Neural-network predictions for known or invented materials (not first-principles results):

Crystal  Space group  System  Theory  Remark  Result
Ba₃Ag₄Pt₄  Immm  -  ML-r2SCAN  -  daylight transmission at 10 nm thickness 31 %
Ni₅(BO₃)₃F  Pnma  F self-interstitial, at the allowed chemical potentials that minimize its formation energy  ML-r2SCAN with HSE06 band edges  further charges may be stable  formation energy E_f of the defect with charge 0 for a Fermi level at the top of the valence band 3.0 eV
ordered Ba₀.₄Sr₀.₄Ca₀.₂F₂  I4/mmm  -  ML-r2SCAN  -  atomisation energy per atom 5.4 eV per atom
ordered ZrAs₀.₇₅P₀.₂₅  P-3m1  -  ML-PBEsol  -  volume per atom 19 Å³ per atom
Sn₁₁H₉ClN₂O₄  P-1  -  ML-r2SCAN + SOC  -  conduction-electron spin splitting 0 meV
Zr2MnSbTe6Se  C2/m  -  ML-r2SCAN+rVV10  -  lowest Drude plasma frequency 1.0 eV
Pd₂Ir₃Ag  P4/mmm  -  ML-r2SCAN  -  interband ε2 at 2 eV 24
TaNb₂N₃  P-6m2  -  ML-r2SCAN  -  650 nm reflectance 46 %
Zn₄CdHg₂Te₇  P-43m  -  ML-r2SCAN+rVV10 and r2SCAN  -  maximum longitudinal piezoelectric voltage coefficient 10 mV m/N
La₃Y₇Mg₂Zn₃Ge₄Pd₂  P-3m1  -  ML-r2SCAN  -  wavelength of the reflectance dip 499 nm
TiTaSn₄  I4/mcm  -  ML-r2SCAN  -  interband ε2 at 1 eV 34
Ga₂Au₈Sn  C2/m  -  ML-r2SCAN  -  interband ε2 at 1.25 eV 43